Estimates, from a fitted model

For each compound: ML-estimated thermal conductivity [W/mK]; ML-estimated incompressibility [GPa]; ML-estimated Debye temperature θ_D [K]; ML-estimated shear modulus μ [GPa]
EuY0.8La0.2O3, 3.41, 141, 407, 64
Cd0.06Zn0.94Te, 6.0, 49.5, 220, 23
BiSb0.5Au0.5Se3, 0.56, 39.8, 153, 15
Mn2LiAs12, 2.14, 47.8, 274, 30
BN0.85Pt0.15 [F-43m], 33.5, 207, 849, 150
Mn3Si2S6, 2.93, 42.8, 287, 25
ZrFe11Ti, 13.9, 149, 416, 75
KNbTe3, 0.91, 26.7, 145, 11
Ag5CsS3, 0.228, 39.2, 164, 13
BaLu2As3Ag9Se13, 0.242, 44.9, 175, 17
PbCs2S2Cl2O6, 0.69, 20.1, 178, 10
TeS, 1.91, 17.0, 166, 12
Li3AgTe2, 1.28, 32.2, 214, 16
Ga0.8P1.2Ru, 10.6, 174, 424, 90
Sr0.38Cd0.62F2, 2.00, 75, 316, 28
Co4MnBa7F30, 1.35, 46.5, 274, 21